Estimates, from a fitted model

# ML-estimated band gap [electron volts]; ML-estimated Debye temperature [K]; ML-estimated linear thermal expansion coefficient [10⁻⁶ K⁻¹]
Cs3Sb1.96Bi0.04Br9: 2.50, 128, 34.9
ZnAg2P2S6: 2.65, 231, 13.8
Na4Ge9: 0.99, 257, 23.5
KFe(SeO3)2: 2.62, 287, 19.0
NaInSi0.2Sn0.8S4: 2.63, 203, 14.6
Cu0.04Sr1.96TeO5: 3.47, 415, 11.7
InTmBa2Te5: 1.33, 170, 13.5
Rb0.01Cs0.99LuZnS3: 3.33, 211, 19.1
Sc4Ge4O11 (Pbam, No. 55): 4.14, 502, 8.0
Sb3RuPb2Cl2O8: 2.00, 230, 13.3
Be0.9Cu0.1O: 4.03, 970, 6.8
FeY6SeS9: 1.53, 318, 11.0
Zn5NbN5: 2.10, 465, 8.8
CrZnSm2CsO6: 2.96, 362, 11.7
Sr0.01Ba0.99ReH9: 3.44, 272, 23.8
Mg0.79Ge0.21O: 4.79, 671, 11.0
ZnIn2Se3.35S0.65: 2.01, 212, 9.0
Sr3As0.12P3.88: 1.23, 308, 13.9
CuTiHo2SrO7: 2.16, 435, 9.1
HfS1.91Te0.09: 1.52, 230, 11.3
CuCa3Si2O8: 3.32, 525, 7.7
PdN: 0.49, 348, 5.5
La0.95Y0.05In3S6: 1.21, 269, 13.5
Cs3Sb1.5Bi0.5Cl9 (P321, No. 150): 2.81, 147, 34.1